crystal & space group & functional & Young's modulus (Y) [GPa] \\
\hline
V12RhSi3 & Pmmm & ML-r2SCAN meta-GGA & 269 \\
Mg12S13 & I4/m & ML-r2SCAN meta-GGA & 121 \\
Nb2Co3Ni4Se6 & Ibam & ML-r2SCAN meta-GGA & 81 \\
Ni5V3O12Cl & P6_3/m & ML-r2SCAN meta-GGA & 140 \\
AgMn2InSe4 & C2 & ML-r2SCAN meta-GGA & 36.0 \\
Nb3Ru4Cu & I4/mmm & ML-r2SCAN meta-GGA & 267 \\
Zr2ZnGaNi8 & R-3 & ML-r2SCAN meta-GGA & 168 \\
Zr3NbAl6V2 & Pnma & ML-r2SCAN meta-GGA & 192 \\
Sm8ZrPd7Bi16 & I-4m2 & ML-r2SCAN meta-GGA & 75 \\
Lu4C3 & P-1 & ML-r2SCAN meta-GGA & 138 \\
Sc5Si2 & Ibam & ML-r2SCAN meta-GGA & 119 \\
BaMn2TeO7 & P3m1 & ML-GGA-PBEsol & 99 \\
Sc2BiTe & P-6m2 & ML-r2SCAN meta-GGA & 96 \\
Bi2BeNb2O9 & Cc & ML-r2SCAN meta-GGA & 139 \\
NbMn7Ni8As8 & F-43m & ML-r2SCAN meta-GGA & 147 \\
PaFeCo2 & I4/mmm & ML-r2SCAN meta-GGA & 111 \\
AgMg & Pmma & ML-r2SCAN meta-GGA & 78 \\
Sr3Al2Te6 & Cm & ML-r2SCAN meta-GGA & 30.7 \\
YZrCo2Ru4C2 & P4/mmm & ML-r2SCAN meta-GGA & 300 \\
Hf3Ni4Si4 & Immm & ML-r2SCAN meta-GGA & 303 \\
C8H12N2CuO4Se2 & P2_1/m & ML-r²SCAN+rVV10 & 19.2 \\
SnB12Cl12 & R3 & ML-r2SCAN meta-GGA & 11.2 \\
YAu2 & I4/mmm & ML-r2SCAN meta-GGA & 104 \\
Pb3Mo2O7 & Cc & ML-r²SCAN+U & 89 \\
K2Bi2SnO6 & P-3 & ML-r²SCAN+rVV10 & 67 \\
K8Sr3PbSe8 & P-1 & ML-r2SCAN meta-GGA & 33.4 \\
Ti6GeO12 & P-1 & ML-r²SCAN+U & 164 \\
Hf10Cr15Fe3Ge2 & C2/m & ML-r2SCAN meta-GGA & 194 \\
Cu2In2AlS5 & P1 & ML-r²SCAN+rVV10 & 69 \\
Ge2HgZn2 & I4/mmm & ML-r²SCAN+rVV10 & 41.7 \\
Th2PN2H & Cmcm & ML-r2SCAN meta-GGA & 165 \\
Cs2Sb3O5Br7 & C2/c & ML-r²SCAN+rVV10 & 26.4 \\